According to ML-DFT-HSE06, AlBa3O3NH2 [Cmce] has an estimated bandgap of 4.50 eV. At the ML-GW (G₀W₀@r2SCAN) level, SrLa3BeInO8 [P1] shows an estimated bandgap of 5.54 eV.